A machine-learned model estimated all of the following values to approximate the stated functional; they are not calculations or measurements. Some random noise has been added.

We consider a layer of Co(0001) on a substrate of TiO2-terminated SrTiO3(001) (cubic perovskite type) with Si at 1/4 monolayer coverage sandwiched between them (remark: this method failed a lab check: a work of adhesion's change between two substrates), for which the surrogate r2SCAN+rVV10 relaxed separation work is about 1.19 J m⁻².
This section concerns an interstitial Sc atom at the junction of YGa6 and Ge(001) (remark: an idealized interface), whose energy of segregation (dopant at the optimal interface site minus dopant in the semiconductor) in surrogate DFT (r2SCAN) is -1.1 eV.
In surrogate DFT (r2SCAN), the interface segregation energy associated with the Zr interstitial at the plane of contact between NiGa and SiGe(001) (remark: an idealized interface) is about -2.06 eV.
The segregation energy (final minus initial energy as the dopant leaves the semiconductor interior for the best interface site) that surrogate DFT (r2SCAN) assigns to a single Co interstitial at the interface of Pt7Cu (relaxed from COD 9017665) on Si(110) (remark: an idealized interface) is -1.8 eV.
For a system consisting of a carbon–fluorine defect pair (C_{i}–F_{O}) in quartz-type GeO2, the surrogate hybrid DFT (HSE06) binding energy of the complex (neutral pair from neutral constituents, > 0 is attractive) is 2.0 eV.
The work of separation (relaxed, with the impurity staying on whichever surface gives the lower energy) that surrogate DFT (r2SCAN) assigns to the CuAu(101)-on-Ni2Si(210) (Co2Si type) interface carrying N impurities at 2.4e14 cm⁻² (remark: not checked against measurements) is about 1.9 J m⁻².
Our surrogate DFT (r2SCAN) estimate of the bulk-to-interface transfer energy (dopant energy at the best interface site minus that in the semiconductor) for vanadium at an interstitial site placed at the PdSn3-on-Si(110) interface (remark: an idealized interface) is -0.9 eV.
The surrogate hybrid DFT (HSE06) prediction for the interstitial trapping energy (energy before capture minus energy after, neutral charge states throughout) of a vacant site bordered by one Sn in substitutional positions in Si after capturing the Sc interstitial is 2.6 eV.
The value we adopt for the surrogate hybrid DFT (HSE06) association energy (neutral pair from neutral constituents, positive if bound) of a substitutional In atom complexed with interstitial Au in silicon-I is 0.9 eV.
Question: For a Ga_Ge-Li_i pair in Ge, what is the pair binding energy (neutral pair from neutral constituents, > 0 is attractive) in surrogate hybrid DFT (HSE06)? Answer: 1.1 eV.
In the case of Ti on Hf's site next to interstitial Ti in HfO2 (Pca21), the complex binding energy for neutral defects (isolated defects minus complex) from surrogate hybrid DFT (HSE06) is 2.21 eV.
In the case of Cu on Mg's site next to interstitial B in MgO (Fm-3m), the E_bind (positive if bound) for neutral pair from neutral constituents from surrogate hybrid DFT (HSE06) is 5.66 eV.
Density functional theory with surrogate hybrid DFT (HSE06) puts the pair binding energy (positive means attraction) for neutral pair from neutral constituents for Co on Si's site next to interstitial Mo in diamond cubic Si (Fd-3m) at 2.00 eV.
The short answer is that the surrogate DFT (r2SCAN) relaxed separation work for the Ni(001)/HfO2(001) (baddeleyite structure) stack with an amount of Al equivalent to 2/3 ML between the layers (remark: not checked against measurements) is 1.8 J m⁻².
The predicted binding energy of the complex (positive = bound) for neutral pair from neutral constituents for the Cu–La complex (Cu_{i}–La_{Hf}) in monoclinic HfO2, using surrogate hybrid DFT (HSE06), is 5.18 eV.
